According to ML-r²SCAN, Al2Rh3Fe(001) (No. 123) has a surface energy per unit area of 2.49 J/m2.
According to an ML model of a learned potential, a-Si0.8Mg0.2O1.47N0.22 has a volumetric mass density of 2.46 g/cc.
According to ML-r2SCAN with HSE06 band edges, Na vacancy in NaNbO2 (P63/mmc) (remark: further charges may be stable) has a (0/−1) level relative to the valence band maximum of 0.05 eV.
According to ML-r2SCAN+rVV10 with HSE06 band edges, cubic InAs(110)/rhombohedral TeO3(01-12) has a valence-band edge of InAs above that of TeO3 of 2.62 eV.
According to ML-r2SCAN+rVV10, a two-layer VO(OH) slab (remark: this method failed a lab check) has a separation work of 0.787 J/m2.
According to an ML model of a learned potential, a-Te52Sb23Ge15Ga10 has a volumetric mass density of 5.68 g/cc.
According to ML-r²SCAN, the Ru3Cr/ZrO2 interface (remark: a learned potential made the glass; this method failed a lab check) has an effective work function of 4.35 eV.
According to ML-r²SCAN, HfWMoZn (Pmmn) has a bulk modulus K of 187 GPa.
According to ML-r2SCAN+rVV10, a-Zn0.58Ga0.25In0.17O1.21 (remark: a learned potential made the glass) has an energy of formation ΔE_f of -1.71 eV per atom.
According to ML-r2SCAN+rVV10, a-Zr0.57Al0.27Y0.16O1.65N0.09 (remark: a learned potential made the glass) has a volumetric mass density of 4.94 g/cc.
According to ML-r²SCAN, Mn2Ni3MgO8 (No. 44) has a ΔE_f of -1.79 eV per atom.
According to ML-r2SCAN+U+rVV10, IrCoLiCl6 (No. 5) has a predicted E_g of 2.19 eV.
At the ML-r2SCAN with HSE06 band edges level, the Ti3Sb/AlGaAs2(001) interface (remark: this method failed a lab check) shows an n-type Schottky barrier of 0.81 eV.
At the ML model of a dielectric-dependent hybrid+SOC level, β-AlxIn1−xGaO3 (x = 0.75)/β-Al1.5In0.25Ga0.25O3, strained to β-Al0.25In0.25Ga1.5O3 (001) (remark: this method failed a lab check) shows a conduction-band edge of β-Al1.5In0.25Ga0.25O3 above that of β-Al0.75In0.25GaO3 of 0.41 eV.
According to ML-r2SCAN with HSE06 band edges, As on Si's site in SiO(SeO3) (P21/c) (remark: further charges may be stable) has a (0/−1) level relative to the valence band maximum of 3.34 eV.
At the ML-r²SCAN level, a-Al2O3-ZrO2-Nb2O5 (38.7 mol% ZrO2 and 5.6 mol% Nb2O5, balance Al2O3) (remark: a learned potential made the glass) shows a static relative permittivity ε_r of 13.1.
At the ML-r²SCAN level, Ga9Al3O17 (C2/c) shows a ΔE_f of -2.32 eV per atom.
According to an ML model of the study of adsorption in HSE06+D4 (starting from r2SCAN's structures), ordered Hg0.25Zn0.75Te(102) (No. 121) has a H adsorption energy (HSE06+D4) of 1.39 eV.
At the ML-r²SCAN level, Na8As2S (No. 12) shows a bulk modulus K of 23.9 GPa.
At the ML-r2SCAN+rVV10 level, amorphous La74Si26 oxide (remark: a learned potential made the glass) shows a volumetric mass density of 5.55 g/cc.
According to ML-r²SCAN, In4Au2Pd3 (No. 35) has a bulk modulus K of 121 GPa.
At the ML-HSE06+SOC level, InxGa1−xAs (x = 0.3125)/Al0.5625Ga0.4375As0.625Sb0.375, strained to In0.875Al0.125As (001) (remark: this method failed a lab check) shows a valence-band edge of In0.3125Ga0.6875As above that of Al0.5625Ga0.4375As0.625Sb0.375 of 0.03 eV.
According to ML-r2SCAN+rVV10, rhombohedral RbSmO2(0001) with a cubic Pt(111) overlayer (remark: this method failed a lab check) has an interface separation energy of 0.65 J/m2.
At the ML-r²SCAN level, Sn3AlHf5 (No. 193) shows a bulk modulus K of 123 GPa.
According to ML-r²SCAN, a-Al2O3-TiO2 (46 mol% Al2O3, balance TiO2) (remark: a learned potential made the glass) has a predicted band gap including tail states of 3.08 eV.
At the ML model of a dielectric-dependent hybrid+SOC level, β-AlGaO3/β-Al0.5In0.5GaO3 on β-Ga2O3(−201) (remark: this method failed a lab check) shows a valence-band edge of β-AlGaO3 above that of β-Al0.5In0.5GaO3 of -0.58 eV.
At the ML-r²SCAN level, Na2Te2O7 (No. 64) shows a modulus of elasticity in shear of 63 GPa.
According to ML-r²SCAN, a-SiO2/(Tb,La)O_x/a-HfO2 (Tb:La = 75:25 in the interlayer) (remark: a learned potential made the glass; this method failed a lab check; the HfO2 is largely crystalline) has a shift in threshold voltage of -0.477 V.
At the ML-r²SCAN level, Zn7Co16Ti6 (No. 225) shows a bulk modulus K of 156 GPa.
At the ML-r²SCAN level, RuY2LiO6 (No. 14) shows a ΔE_f of -2.73 eV per atom.
According to ML-r²SCAN, the Pt3Mg/HfO2 interface (remark: a learned potential made the glass; this method failed a lab check) has an effective work function of 4.50 eV.
According to ML-HSE, NbYO4(112) (No. 88) (from the bulk band edges) has an IP of 8.42 eV.